* Ta3In5Te3As5P in No. 35: ML-r²SCAN+rVV10 shear modulus 25.1 GPa
* CsPaB2O6(110) surface in No. 31, from the bulk band edges: ML-r²SCAN E_vac − E_VBM 5.92 eV
* Ca2RuSb in P42/mmc, (211) surface: ML-r²SCAN+rVV10 work function Φ 3.02 eV
* FeBe4Ge(211) surface in No. 216: ML-r²SCAN surface energy 1.75 J m⁻²
* Sb3S2(001) surface in No. 12: ML-r²SCAN+rVV10 surface energy 0.20 J m⁻²
* MgGaON in No. 29, interstitial Bi (Bi_i): an ML model of the study of a defect (r²SCAN, against HSE06's band edges) (remark: further charges may be stable) defect formation energy (DFE) with EF at the center of the band gap, under defect-favoring growth conditions 6.50 eV
* NaTaO3/KNbO3 on LSAT(001): an ML model of a dielectric-dependent hybrid + SOC (remark: this method failed a lab check) band offset VBM(first layer) − VBM(second layer) -0.34 eV
* Cs2KInBi2 in Ibam: ML-HSE06 estimated band gap Eg 0.71 eV
* BaTb2Pa2Al3C3N5 in P63/mmc: ML-HSE06 (remark: 4f levels left out) estimated band gap Eg 0.70 eV
* Sr2ScSbO6 in Fm-3m: ML-r²SCAN+rVV10 average electron effective mass 0.52 m_0
* C12H14N2O6P2Zn(1-10) surface in No. 2: ML-r²SCAN+D4 E_vac − E_VBM 6.06 eV
* non-crystalline Se74As14Te12: an ML model of a learned potential density 4.40 g/cm3